Surrogate-model predictions

Task: estimate the ML-predicted HSE06 result for migration of the Cu_{C}–v_{C} pair in 4H-SiC (q = -2).
Answer: migration barrier 3.99 eV